Within ML-DFT-r2SCAN, Ta3Si6Tc2Ir4 [#1] is found to have a B0 of 237 GPa.

Al0.375Ga0.625P0.4375Sb0.5625/Al0.1875Ga0.8125Sb on InAs(001) was studied in ML-HSE06 + spin-orbit coupling (remark: this method failed a lab check), where its valence band offset (first layer relative to the second layer) equals -0.2 eV.

Within ML-DFT-r2SCAN, a (010)-oriented surface of Na3Ca3Lu6FeS15 [#38] is found to have a γ_surf of 0.6 J m⁻².

Within ML-r2SCAN+rVV10, the (30-2) surface of Tl2CdTe2 [P21/c] (from the bulk band edges) is found to have a VBM depth below vacuum of 4.7 eV.

Within ML-HSE06 + spin-orbit coupling, the Al0.3125Ga0.6875As0.875P0.125/Zn0.375Cd0.25Mg0.375Se heterojunction, (001) orientation, at the in-plane lattice constant of Zn0.375Cd0.625Se (remark: this method failed a lab check) is found to have a conduction band offset (second layer relative to the first layer) of 0.0 eV.

non-crystalline Sc0.39Si0.39Mg0.22O0.634N0.634 was studied in ML-r2SCAN+rVV10 (remark: a learned potential made the glass), where its mass density equals 3.2 g/cc.

V2Ag2In [#127] was studied in ML-DFT-r2SCAN, where its intrinsic resistivity at 300 K equals 70 μΩ-cm.

Ca3Ce2ZrP6 [#12] was studied in ML-DFT-r2SCAN, where its effective hole mass equals 1.0 m0.